Predictions of a model fitted to DFT (not simulated directly):

ML-DFT (r2SCAN) run on In5Ag4Ga (P4/mmm) finished: crystal binding energy relative to isolated atoms = 2.60 eV/atom
ML-r²SCAN+rVV10 run on CsK3ZnBiN (C2/m), at 300 K finished: frequency ω at which the normalized cumulative κL reaches 50% = 26.0 cm⁻¹
ML-r²SCAN+U run on ZnU3O8 (Amm2), at 300 K finished: frequency ω at which the normalized cumulative κL reaches 90% = 206 cm⁻¹
ML-r²SCAN+rVV10 run on Ag1 As4 Pt1 (P2/m) finished: LSPR quality factor −ε′/ε″ (λ = 633 nm) = 0.04